{"formula": "amorphous As45Y34Al21 oxide", "xc": "ML-hybrid DFT (HSE06)", "remark": "a learned potential made the glass", "predicted Eg including tail states [eV]": 4.93}
{"formula": "a-Si0.85Ti0.15O2", "xc": "ML-hybrid DFT (HSE06)", "remark": "a learned potential made the glass", "predicted Eg including tail states [eV]": 5.29}
{"formula": "a-Si0.41Y0.35Mg0.14Ti0.1O1.685", "xc": "ML-DFT (r2SCAN)", "remark": "a learned potential made the glass", "predicted Eg including tail states [eV]": 3.46}
{"formula": "amorphous Mg42Al40Si18 oxide", "xc": "ML-hybrid DFT (HSE06)", "remark": "a learned potential made the glass", "predicted Eg including tail states [eV]": 5.03}
{"formula": "a-S65Si23Te12", "xc": "ML-r2SCAN+D3", "remark": "a learned potential made the glass", "predicted E_gap (excl. tail states) [eV]": 2.07}
{"formula": "amorphous Y46Si46Al8 oxynitride with 23% N", "xc": "ML-DFT (r2SCAN)", "remark": "a learned potential made the glass", "predicted Eg including tail states [eV]": 3.64}
{"formula": "amorphous As47Al41Y12 oxynitride with 6% N", "xc": "ML-hybrid DFT (HSE06)", "remark": "a learned potential made the glass", "predicted Eg including tail states [eV]": 4.45}
{"formula": "amorphous S71Mg23Y6 oxynitride with 27% N", "xc": "ML-DFT (r2SCAN)", "remark": "a learned potential made the glass", "predicted Eg including tail states [eV]": 3.27}
{"formula": "amorphous Si54Y37Mg9 oxide", "xc": "ML-DFT (r2SCAN)", "remark": "a learned potential made the glass", "predicted Eg including tail states [eV]": 4.64}
{"formula": "a-Al0.66Sr0.28Si0.06O1.39", "xc": "ML-DFT (r2SCAN)", "remark": "a learned potential made the glass", "predicted Eg including tail states [eV]": 3.98}
{"formula": "a-Ga13Se31Te56", "xc": "ML-r2SCAN+D3", "remark": "a learned potential made the glass", "predicted E_gap (excl. tail states) [eV]": 0.98}
{"formula": "a-Ge23Se8Te69", "xc": "ML-r2SCAN+D3", "remark": "a learned potential made the glass", "predicted E_gap (excl. tail states) [eV]": 0.96}